Surrogate-model predictions for real and hypothetical materials (not first-principles results):

monoclinic InPSe2S2 in P2_1/c / ML-r²SCAN+rVV10 shifted to the HSE06 gap / Δn(589 nm) 0.158
orthorhombic N2H4O in Pmn2_1 / ML-r²SCAN + spin-orbit coupling / spin-splitting strength α in the conduction band 0.0513 eV Å
HfBi in P213 / ML-DFT-r2SCAN / electronic density of states N(E_F) with SO coupling 0.440 per eV per atom
cubic MgBe2AlP3 in P23, at 300 K / ML-DFT-r2SCAN / constant-volume heat capacity 2.05 MJ/(m³ K)
orthorhombic Ca3Au2 in Pnma / ML-DFT-r2SCAN / formation energy per atom including spin-orbit coupling -0.76 eV/atom
orthorhombic MgTa2O5 in Pca2_1 / ML-r²SCAN shifted to the HSE06 gap / refractive index along the c axis at 589 nm 2.75
tetragonal Cs3SrZn4 in P4/mmm / ML-DFT-r2SCAN / reflectance at 650 nm 50.6 %
Pb2In2S5 in Cmcm / ML-r²SCAN and r²SCAN+rVV10 / highest infrared-active longitudinal optical mode frequency 323 cm^-1
Nb4Al2C in Fd-3m / ML-DFT-r2SCAN / sound velocity v_T (shear mode) 3.98 km s⁻¹
tetragonal Ca2Ni4SnAs3 in P-4m2 / ML-DFT-r2SCAN / minimum reflectance of the dip 29.1 %
Ca2PtO3 in Immm / ML-DFT-HSE06 / estimated minimum vertical band gap in the presence of SOC 2.30 eV
rhombohedral V8C5 in R-3m / ML-DFT-r2SCAN / formation energy per atom including spin-orbit coupling -0.55 eV/atom
tetragonal Ba5CaEu3Sn6Ir in P4_2/m / ML-DFT-r2SCAN / magnetisation μ_0M 0.105 T
tetragonal NiRh3Cr5O in P-4m2 / ML-DFT-PBEsol / maximum magnetic moment on an individual atom 1.40 μB
KNaSn2I6 in Cm / ML-r²SCAN+rVV10 and r²SCAN / electron polaron coupling constant α 2.56
rhombohedral YMg9Ag6 in R-3m / ML-DFT-r2SCAN / smallest principal value of unscreened ħω_p 4.27 eV